Every entry in this file is a machine-learned estimate of what the listed functional would return, not a calculated or measured result. Some random noise has been added.

Our ML-predicted HSE06 hybrid DFT estimate of the complex binding energy for neutral defects (> 0 is attractive) for interstitial Li next to interstitial Li in diamond-cubic Ge (Fd-3m) is 0.5 eV.
Here the complex binding energy (> 0 is attractive) for neutral pair from neutral constituents for a selenium–selenium defect pair (Se_Ge–Se_Ge) in diamond-cubic Ge (Fd-3m) is given by ML-predicted HSE06 hybrid DFT as 1.44 eV.
Going by ML-predicted HSE06 hybrid DFT, the overall cluster binding energy (all species neutral, positive when more stable than the fully separated parts) for a monovacancy with three Sn and one Te substituted in its first shell in diamond cubic Si (Fd-3m) should be 4.78 eV.
ML-predicted HSE06 hybrid DFT predicts the binding energy for neutral defects (isolated defects minus complex) for a defect pair of vanadium substituting for Ge and O substituting for Si in zinc-blende SiGe (long-range-ordered alloy) to be 2.4 eV.
The table lists the ML-predicted HSE06 hybrid DFT binding energy (positive if they attract) (between neutral defects) for the Sc-W pair (Sc_Si–Wᵢ) in zinc-blende SiGe (ordered alloy structure) as about 1.90 eV.
In ML-predicted HSE06 hybrid DFT, the pair binding energy for neutral pair from neutral constituents (positive means attraction) associated with the Cuᵢ–Re_Ge center in zinc-blende Si₀.₅Ge₀.₅ (ordered alloy) is 1.58 eV.
As for an interstitial Na atom added to a cluster of one In substituted next to a vacancy in Ge, the attachment energy (one extra neutral interstitial joining a neutral cluster, positive if bound) with ML-predicted HSE06 hybrid DFT comes out at 1.9 eV.
The value we adopt for the ML-predicted HSE06 hybrid DFT binding energy of the added interstitial of the complex formed when the Ti interstitial joins a single Ge4V defect in Si (elemental silicon) (remark: all defects neutral) is 3.2 eV.
Applied to the Coᵢ-V_Si associate in Si (elemental silicon), ML-predicted HSE06 hybrid DFT gives the binding energy (positive if they attract) (between neutral defects) as 4.1 eV.
The ML-predicted HSE06 hybrid DFT value of the attachment energy (one extra neutral interstitial joining a neutral cluster, positive if bound) for a vacancy whose nearest neighbours include four In in diamond-cubic Ge (Fd-3m) after capturing B at an interstitial site is 2.36 eV.
Checked the ML-predicted HSE06 hybrid DFT binding energy (positive if they attract) (between neutral defects) for the F_Si-S_Si complex in zinc blende GeSi (modeled as an ordered alloy) and got 1.28 eV.
Checked the ML-predicted HSE06 hybrid DFT complex binding energy (positive means attraction) for neutral defects for a Co–Sc defect pair (Co_Si–Sc_Si) in zinc blende SiGe (No. 216, long-range-ordered alloy) and got about 0.6 eV.
For the complex formed when one S atom in an interstitial position joins a vacancy decorated with four Be on adjacent substitutional sites in diamond cubic Si (Fd-3m) (remark: all defects neutral), we find the ML-predicted HSE06 hybrid DFT binding energy of the added interstitial to be about 5.4 eV.
Within ML-predicted HSE06 hybrid DFT, the interstitial detachment energy (cost of moving the added interstitial far from the cluster, all species neutral) for the complex formed when one Fe atom in an interstitial position joins a vacancy with two Zn on neighbouring lattice sites in diamond-cubic germanium (Fd-3m, No. 227) comes to 2.01 eV.
Result for a single B interstitial bound to a dopant-vacancy complex of composition BiV in diamond-cubic Ge (Fd-3m) (remark: all defects neutral), ML-predicted HSE06 hybrid DFT level, stepwise interstitial binding energy: 4.81 eV.
As for silicon-site nickel next to interstitial tantalum in zinc-blende Si<sub>0.5</sub>Ge<sub>0.5</sub> (an ordered alloy), the E<sub>bind</sub> (neutral pair from neutral constituents, > 0 is attractive) with ML-predicted HSE06 hybrid DFT comes out at 2.3 eV.
Turning to a molybdenum–molybdenum defect pair (Mo_Si–Mo_i) in Si, the ML-predicted HSE06 hybrid DFT binding energy (positive if they attract) (between neutral defects) amounts to 2.2 eV.
Next is the vanadium interstitial attached to a vacant site bordered by four Sb in substitutional positions in diamond cubic Si, where ML-predicted HSE06 hybrid DFT puts the incremental binding energy (separate cluster and interstitial minus the combined complex, all neutral) at 1.7 eV.
